Properties predicted by machine learning for possibly hypothetical materials (not first-principles results).

ML-r2SCAN with hybrid band edges run on molybdenum disulfide monolayer/a-Si0.9Sn0.1O2 interface (remark: a learned potential made the glass; this method failed a lab check) finished: CBM of Si0.9Sn0.1O2 relative to MoS2 = 2.1 eV
ML-r2SCAN+rVV10 with HSE06 band edges run on strontium metavanadate (100)/CuPN2(100) interface finished: VBM of SrV2O6 relative to CuPN2 = -2.5 eV
ML-r2SCAN+rVV10 run on Ge–Si–Bi–O glass (15.4 at.% Ge, 9.8 at.% Si, 9.8 at.% Bi and 65 at.% O) (remark: a learned potential made the glass) finished: elastic modulus = 52 GPa
ML-DFT (r2SCAN) run on Y5Bi3 (P4/mmm) finished: bulk resistivity at room temperature = 60 uOhm cm
ML-DFT (r2SCAN) run on In3CrZr3S8 (indium chromium zirconium sulfide) (Pm-3n), (321) surface finished: surface energy per unit area = 0.4 J/m2
an ML model of a dielectric-dependent hybrid+SOC run on β-(Al0.75Ga0.25)2O3/β-AlIn0.5Ga0.5O3 interface (substrate: β-Ga2O3(010)) (remark: this method failed a lab check) finished: VBM of β-Al1.5Ga0.5O3 relative to β-AlIn0.5Ga0.5O3 = -0.1 eV
ML-DFT (r2SCAN) run on La4Si3Te12 (R3c) finished: optical dielectric constant = 10
ML-DFT (r2SCAN) run on amorphous Te67Ta33 oxide (remark: a learned potential made the glass) finished: dielectric constant κ (static) = 23
ML-r2SCAN+rVV10 run on Ag2MgSnTe4 (silver magnesium tin telluride) (I-42m) finished: modulus of rigidity (G) = 12 GPa
ML-HSE06+SOC run on In0.8125Al0.1875As0.5P0.5/In0.875Ga0.125As0.25P0.75 on GaAs(001) (remark: this method failed a lab check) finished: VBM of In0.8125Al0.1875As0.5P0.5 relative to In0.875Ga0.125As0.25P0.75 = 0.0 eV
ML-r2SCAN+rVV10 run on Si–Ca–O glass (20 at.% Si, 20 at.% Ca and 60 at.% O) (remark: a learned potential made the glass) finished: formation energy = -3.2 eV per atom
ML-r2SCAN+rVV10 run on scandium trialuminide (111)/niobium monoboride (111) (remark: this method failed a lab check) finished: W_sep = 3.3 J/m2